* Os1 Pb24 S48 Sb7 [P1, no. 1], (0 0 1) facet: ML-r2SCAN+rVV10 surface formation energy 0.35 J/m^2
* ScCoSi$_{2}$ (scandium cobalt silicide) [Pnma, no. 62], (1 0 1) facet: ML-GGA-PBEsol surface formation energy 1.81 J/m^2
* Ge1 Mn1 O1 Se1 [P2$_{1}$/c, no. 14], (0 1 0) facet: ML-r²SCAN surface formation energy 0.29 J/m^2
* Ca$_{2}$Ti$_{3}$WO$_{10}$ (calcium titanium tungsten oxide) [P6$_{3}$mc, no. 186], (10$\bar{1}$0) facet: ML-r²SCAN surface formation energy 1.04 J/m^2
* PbZr2O6 [R3m], (10-11) surface: ML-r²SCAN surface formation energy 1.11 J/m^2
* ScTe$_{2}$ (scandium telluride) [Immm, no. 71], (1 1 4) facet: ML-r2SCAN+rVV10 surface formation energy 0.44 J/m^2
* NbCr$_{2}$C$_{2}$ (niobium chromium carbide) [P$\bar{3}$m1, no. 164], (10$\bar{1}$0) facet: ML-r²SCAN surface formation energy 2.34 J/m^2
* Ir$_{4}$Ag$_{2}$B$_{3}$ (iridium silver boride) [Amm2, no. 38], (0 1 1) facet: ML-r²SCAN surface formation energy 1.82 J/m^2
* Al3 Sb1 Te6 [P$\bar{3}$1c, no. 163], (11$\bar{2}$3) facet: ML-r²SCAN surface formation energy 0.15 J/m^2
* LiY$_{2}$CuSe$_{4}$ (lithium yttrium copper selenide) [P2/m, no. 10], (0 0 1) facet: ML-r2SCAN+rVV10 surface formation energy 0.46 J/m^2
* Li$_{2}$AgBiCl$_{6}$ (lithium silver bismuth chloride) [R3, no. 146], (01$\bar{1}$2) facet: ML-r²SCAN surface formation energy 0.19 J/m^2
* Nb8N4Cl15F5 [P-1], (1-11) surface: ML-r²SCAN surface formation energy 0.10 J/m^2
* Ba$_{2}$Cu$_{2}$ZrS$_{5}$ (barium copper zirconium sulfide) [C2/m, no. 12], (3 1 0) facet: ML-r2SCAN+rVV10 surface formation energy 0.60 J/m^2
* Ni$_{2}$SiO$_{4}$ (dinickel orthosilicate) [Pnma, no. 62], (1 0 0) facet: ML-r²SCAN surface formation energy 1.14 J/m^2
* LaCo2P [Cmcm], (130) surface: ML-r²SCAN surface formation energy 1.25 J/m^2
* Ag1 Ca1 La1 S1 Se2 [Cmcm, no. 63], (0 6 1) facet: ML-r2SCAN+rVV10 surface formation energy 0.66 J/m^2